Estimated by a model fitted to DFT

{"formula": "orthorhombic CoB(110) deposited on MAX-phase Zr2InN(0001)", "xc": "estimated r2SCAN+rVV10", "work of separation W_sep [J/m²]": 5.4}
{"formula": "orthorhombic LiC(101) deposited on cubic Mg3NF3(100)", "xc": "estimated r2SCAN+rVV10", "work of separation W_sep [J/m²]": 0.64}
{"formula": "cubic NbO(110) deposited on cubic Ba3SnO(100)", "xc": "estimated r2SCAN+rVV10", "work of separation W_sep [J/m²]": 1.33}
{"formula": "L12 Ni3Si(110) deposited on orthorhombic Fe3Al2Si4(010)", "xc": "estimated r2SCAN+rVV10", "work of separation W_sep [J/m²]": 4.78}
{"formula": "P63/mmc Zr(10-10) on Fd-3m LaRh2(111)", "xc": "estimated r2SCAN+rVV10", "work of separation W_sep [J/m²]": 3.37}
{"formula": "orthorhombic Zr3AlN(021) deposited on cubic SrO(100)", "xc": "estimated r2SCAN+rVV10", "remark": "this method failed a lab check: work of separation", "work of separation W_sep [J/m²]": 1.17}
{"formula": "hexagonal Zr5Si3(0001) deposited on cubic SrF2(111)", "xc": "estimated r2SCAN+rVV10", "remark": "this method failed a lab check: work of separation", "work of separation W_sep [J/m²]": 0.91}
{"formula": "cubic KCl(100) deposited on hexagonal K3Sb(0001)", "xc": "estimated r2SCAN+rVV10", "work of separation W_sep [J/m²]": 0.22}
{"formula": "P-6m2 ZrTe(11-20) on Pm-3m SrTiO3(100)", "xc": "estimated r2SCAN+rVV10", "remark": "this method failed a lab check: work of separation", "work of separation W_sep [J/m²]": 1.7}
{"formula": "P6422 TaSi2(10-11) on R-3m RbHoSe2(11-20)", "xc": "estimated r2SCAN+rVV10", "remark": "this method failed a lab check: work of separation", "work of separation W_sep [J/m²]": 1.13}
{"formula": "film of Sn(100) on Sc2Si2O7(110) (thortveitite type)", "xc": "estimated r2SCAN+rVV10", "remark": "this method failed a lab check: a work of adhesion's change between two substrates", "work of separation W_sep [J/m²]": 0.36}
{"formula": "monoclinic MoO2(010) deposited on trigonal SiO2(10-10)", "xc": "estimated r2SCAN+rVV10", "remark": "this method failed a lab check: work of separation", "work of separation W_sep [J/m²]": 1.96}
{"formula": "film of Fe(110) on ZrN(001) (rock salt type)", "xc": "estimated r2SCAN+rVV10", "remark": "this method has passed no lab check, and failed one on pairs that react", "work of separation W_sep [J/m²]": 2.89}
{"formula": "L12 VRh3(100) deposited on B2 ErMg(111)", "xc": "estimated r2SCAN+rVV10", "work of separation W_sep [J/m²]": 3.98}
{"formula": "orthorhombic Cu2SnTe3(010) deposited on cubic NbRuSb(110)", "xc": "estimated r2SCAN+rVV10", "remark": "this method failed a lab check: work of separation", "work of separation W_sep [J/m²]": 2.13}
{"formula": "Cu3Au-type PaIr3(100) deposited on orthorhombic Sr2Nb2O7(010)", "xc": "estimated r2SCAN+rVV10", "remark": "this method failed a lab check: work of separation", "work of separation W_sep [J/m²]": 1.61}
{"formula": "hexagonal Dy(0001) deposited on TiO2(110) [P4_2/mnm]", "xc": "estimated r2SCAN+rVV10", "remark": "this method failed a lab check: work of separation", "work of separation W_sep [J/m²]": 3.12}
{"formula": "tetragonal CrO2(110) deposited on 1T-PtTe2(0001)", "xc": "estimated r2SCAN+rVV10", "work of separation W_sep [J/m²]": 0.72}
{"formula": "α-Ti2Se(010) deposited on tetragonal FePd(101)", "xc": "estimated r2SCAN+rVV10", "work of separation W_sep [J/m²]": 2.96}
{"formula": "orthorhombic TiSi(001) deposited on A15 Nb3Te(111)", "xc": "estimated r2SCAN+rVV10", "work of separation W_sep [J/m²]": 3.66}
{"formula": "cubic AlSb(100) deposited on orthorhombic ThSe2(100)", "xc": "estimated r2SCAN+rVV10", "work of separation W_sep [J/m²]": 1.13}
{"formula": "cubic NbO(100) deposited on β-Mo2N(001)", "xc": "estimated r2SCAN+rVV10", "work of separation W_sep [J/m²]": 5.07}
{"formula": "tetragonal Zr2Ni(110) deposited on tetragonal Ba4Sb2O(101)", "xc": "estimated r2SCAN+rVV10", "remark": "this method failed a lab check: work of separation", "work of separation W_sep [J/m²]": 1.53}
{"formula": "film of Pt3Sn(111) on MgF2(100) (rutile type)", "xc": "estimated r2SCAN+rVV10", "remark": "this method failed a lab check: a work of adhesion's change between two substrates", "work of separation W_sep [J/m²]": 0.41}